1. Tl19As10Te71 glass (at.%): ML-r²SCAN+D3 (remark: a learned potential made the glass) formation energy -0.08 eV per atom
2. (La2O3)0.42(Al2O3)0.366(SiO2)0.214 glass: ML-DFT-r2SCAN (remark: a learned potential made the glass) formation energy -3.40 eV per atom
3. amorphous Si11Ge15Sb9Te32S33: ML-r²SCAN+D3 (remark: a learned potential made the glass) formation energy -0.22 eV per atom
4. Si0.86La0.14O1.175N0.503 glass: ML-DFT-r2SCAN (remark: a learned potential made the glass) formation energy -2.39 eV per atom
5. amorphous As51Ge8Te32Se9: ML-r²SCAN+D3 (remark: a learned potential made the glass) formation energy 0.09 eV per atom
6. Si0.84Sr0.16O1.705N0.09 glass: ML-DFT-r2SCAN (remark: a learned potential made the glass) formation energy -2.86 eV per atom
7. (SiO2)0.616(TiO2)0.303(La2O3)0.081 glass: ML-DFT-r2SCAN (remark: a learned potential made the glass) formation energy -3.08 eV per atom
8. amorphous As26Ge9S41Sb24: ML-r²SCAN+D3 (remark: a learned potential made the glass) formation energy -0.09 eV per atom
9. Si0.56La0.44O1.454N0.217 glass: ML-DFT-r2SCAN (remark: a learned potential made the glass) formation energy -3.06 eV per atom
10. As41Sb15Se44 glass (at.%): ML-r²SCAN+D3 (remark: a learned potential made the glass) formation energy -0.02 eV per atom
11. Si34Te60Se6 glass (at.%): ML-r²SCAN+D3 (remark: a learned potential made the glass) formation energy -0.02 eV per atom
12. amorphous Ge24Si21Te55: ML-r²SCAN+D3 (remark: a learned potential made the glass) formation energy 0.06 eV per atom
13. Ge14As13Se73 glass (at.%): ML-r²SCAN+D3 (remark: a learned potential made the glass) formation energy -0.07 eV per atom
14. Si9As23Te42S26 glass (at.%): ML-r²SCAN+D3 (remark: a learned potential made the glass) formation energy -0.09 eV per atom
15. (SiO2)0.539(Y2O3)0.198(SrO)0.144(TiO2)0.12 glass: ML-DFT-r2SCAN (remark: a learned potential made the glass) formation energy -3.32 eV per atom
16. (SiO2)0.529(Y2O3)0.243(Al2O3)0.228 glass: ML-DFT-r2SCAN (remark: a learned potential made the glass) formation energy -3.29 eV per atom